ML estimates for real and hypothetical materials.

We ran ML-r2SCAN on Tl and Te on each other's sites in Tl2TeSeO [I4/mmm, #139] (charge: 0) and found that its energy cost of swapping two nearby atoms is 1.2 eV.
We ran ML-r2SCAN on Ni and Zr on each other's sites in ZrNiP [Pnma, #62] (charge: 0) and found that its energy cost of swapping two nearby atoms is 3.5 eV.